Estimates, from a fitted model

Columns: ML-estimated lattice constant c [nm]; ML-estimated linear thermal expansion coefficient [10⁻⁶/K]; ML-estimated bulk modulus [GPa]; ML-estimated volume per atom [Å^3]
LiCaSn (space group P-6m2): 0.762, 21.0, 36.3, 25.2
Rb₂BaPt₂C₈S₈ (space group P4/mmm): 0.866, 20.5, 19.3, 23.6
Hf₆Cu₂Rh (space group P-62m): 0.4159, 9.8, 128, 18.99
ZrSbBr (space group R-3m): 1.813, 16.3, 28.2, 28.7
BaRuF₆ (space group R-3): 0.699, 17.4, 41.7, 14.40
Cs₆K₃InP₄ (space group P6₃/mmc): 1.412, 33.0, 17.7, 37.8
EuIn₈Ni₄ (space group I4/mmm): 0.843, 14.9, 84, 19.63
SmAsOsO (space group P4/nmm): 0.798, 10.1, 139, 17.03
Ag₆TeSe₆ (space group R-3): 1.064, 19.6, 42.7, 23.3
Cs₂Mo₉S₁₁ (space group R-3c): 1.183, 21.2, 39.9, 21.9
BMnAgO₃ (space group P-6): 0.546, 11.6, 97, 11.70
NdB₂Pt₂C (space group I4/mmm): 1.081, 8.1, 213, 13.13
KHgN₆C₆Au₃ (space group P312): 0.799, 22.9, 16.2, 19.82
Nb₀.₉₆Ta₀.₀₄N₀.₈₁O₀.₁₃ (space group P-62m): 0.673, 6.4, 273, 11.44
Na₆BiAs (space group P6₃/mmc): 1.048, 30.0, 22.1, 28.1
AgMnCl₃ (space group R-3): 1.800, 21.8, 33.5, 22.7